Surrogate-model predictions

compound, functional, remark, W_sep [J/m2]
film of Nb(111) [Im-3m] on Mo5Si3(101) [I4/mcm], ML-r2SCAN+rVV10, -, 4.51
Fd-3m Ge(100) on Pm-3m KZnF3(100), ML-r2SCAN+rVV10, -, 0.85
film of BN(0001) [P6_3/mmc] on YNiBi(110) [F-43m], ML-r2SCAN+rVV10, -, 0.36
film of WS2(0001) [P6_3/mmc] on KLaO2(0001) [R-3m], ML-r2SCAN+rVV10, -, 0.26
film of LaSb(100) [Fm-3m] on AlTaO4(010) [Pbcn], ML-r2SCAN+rVV10, this method failed a lab check: work of separation, 1.62
I4/mcm Pt3Ge(112) on Pnma CaTiO3(001), ML-r2SCAN+rVV10, this method failed a lab check: work of separation, 1.29
Fm-3m Pt(100) on P4/mmm K2PdCl4(111), ML-r2SCAN+rVV10, this method failed a lab check: work of separation, 0.93
film of CoPt(101) [P4/mmm] on W5Si3(110) [I4/mcm], ML-r2SCAN+rVV10, -, 4.17
Pm-3n Mo3Ge(111) on P63/mmc Ru(0001), ML-r2SCAN+rVV10, -, 4.97
film of In4Te3(010) [Pnnm] on BaF2(110) [Fm-3m], ML-r2SCAN+rVV10, -, 0.25
film of TiSi2(010) [Cmcm] on Bi2Al4O9(001) [Pbam], ML-r2SCAN+rVV10, this method failed a lab check: work of separation, 1.35
Pm-3m CuAu3(111) on I4/mmm In(101), ML-r2SCAN+rVV10, -, 1.84